Estimates for ideal, clean interfaces

Compound & Functional & Remark & Result \\
\hline
cubic TiN(100) on a cubic LaSe(100) substrate & ML-r²SCAN+rVV10 & - & separation work 1.08 J m⁻² \\
Fm-3m Cu(110) on Pmn21 AgCd2GaS4(100) & ML-r²SCAN+rVV10 & this method failed a lab check: work of separation & separation work 1.6 J m⁻² \\
Ir(111)/BaSO$_{4}$(100) & ML-r²SCAN+rVV10 & this method failed a lab check: a work of adhesion's change between two substrates & ideal work of separation (W$_{sep}$) 0.57 J m⁻² \\
orthorhombic Sb$_{2}$Se$_{3}$(100) on an orthorhombic AlInN$_{2}$(100) [wurtzite (11-20)] substrate & ML-r²SCAN+rVV10 & - & separation work 0.65 J m⁻² \\
Mg(0001)/YAlO$_{3}$(001) & ML-r²SCAN+rVV10 & this method failed a lab check: a work of adhesion's change between two substrates & ideal work of separation (W$_{sep}$) 1.05 J m⁻² \\
La(111)/B-terminated ScB$_{2}$(0001) & ML-r²SCAN+rVV10 & this method has passed no lab check, and failed one on pairs that react & ideal work of separation (W$_{sep}$) 4.64 J m⁻² \\
tetragonal BaMoO$_{4}$(101) on a TiO$_{2}$(101) [I4$_{1}$/amd] substrate & ML-r²SCAN+rVV10 & - & separation work 0.9 J m⁻² \\
cubic LiZn(100) on a cubic KF(100) substrate & ML-r²SCAN+rVV10 & this method failed a lab check: work of separation & separation work 0.39 J m⁻² \\